Estimates for ideal, clean interfaces

Task: estimate the ML-r2SCAN+rVV10 result for a film of Pm-3n Mo3Ge(110) on Im-3m Na(100).
Answer: work per unit area to separate the interface into two free surfaces 1.58 J/m2

Q: What does ML-r2SCAN+rVV10 give for Fm-3m CsH(100) on F-43m ZnTe(100)?
A: The work per unit area to separate the interface into two free surfaces is 0.79 J/m2.

Task: estimate the ML-r2SCAN+rVV10 result for a film of R-3m MoB2(10-14) on Pm-3m YPt3(111).
Answer: work per unit area to separate the interface into two free surfaces 3.52 J/m2

Q: What does ML-r2SCAN+rVV10 give for F-43m GaAs(100) on R-3m NaYS2(10-14)?
A: The work per unit area to separate the interface into two free surfaces is 0.78 J/m2.

Task: estimate the ML-r2SCAN+rVV10 result for a film of Fd-3m LaPt2(111) on P21/c Pd7Se2(100).
Answer: work per unit area to separate the interface into two free surfaces 3.56 J/m2

Task: estimate the ML-r2SCAN+rVV10 result for a film of P6222 TaGe2(0001) on Fm-3m K2Te(111) (remark: this method failed a lab check: work of separation).
Answer: work per unit area to separate the interface into two free surfaces 0.51 J/m2

Task: estimate the ML-r2SCAN+rVV10 result for a film of R-3c Ni3C(10-14) on Fm-3m NaI(100) (remark: this method failed a lab check: work of separation).
Answer: work per unit area to separate the interface into two free surfaces 0.94 J/m2

Task: estimate the ML-r2SCAN+rVV10 result for a film of Imma SiB3(010) on P-62m SrAs(10-10).
Answer: work per unit area to separate the interface into two free surfaces 2.13 J/m2

Q: What does ML-r2SCAN+rVV10 give for a film of Fd-3m HfW2(111) on Pnma LaCrO3(110) (remark: this method failed a lab check: work of separation)?
A: The work per unit area to separate the interface into two free surfaces is 3.29 J/m2.

Q: What does ML-r2SCAN+rVV10 give for a film of Pm-3m MgPd(111) on Fm-3m NdSb(100)?
A: The work per unit area to separate the interface into two free surfaces is 1.73 J/m2.

Q: What does ML-r2SCAN+rVV10 give for a film of Fm-3m SnTe(110) on R-3c LaAlO3(11-20)?
A: The work per unit area to separate the interface into two free surfaces is 0.63 J/m2.

Q: What does ML-r2SCAN+rVV10 give for P63/mmc La(0001) on I4/mcm CoSn2(100)?
A: The work per unit area to separate the interface into two free surfaces is 2.84 J/m2.

Task: estimate the ML-r2SCAN+rVV10 result for the Al2O3(01−12) (corundum type)/Li(110) interface (remark: this method failed a lab check: a work of adhesion's change between two substrates).
Answer: reversible work per unit area to separate the interface into two free surfaces 1.22 J/m2

Task: estimate the ML-r2SCAN+rVV10 result for a film of P21/m HfS3(001) on R-3 MgTiO3(01-12).
Answer: work per unit area to separate the interface into two free surfaces 0.39 J/m2

Task: estimate the ML-r2SCAN+rVV10 result for a film of Cmcm NbB(001) on P6/mmm AlB2(10-11).
Answer: work per unit area to separate the interface into two free surfaces 3.42 J/m2

Q: What does ML-r2SCAN+rVV10 give for Fm-3m Pd(100) on P63/mcm Hf5Al3N(10-10)?
A: The work per unit area to separate the interface into two free surfaces is 5.33 J/m2.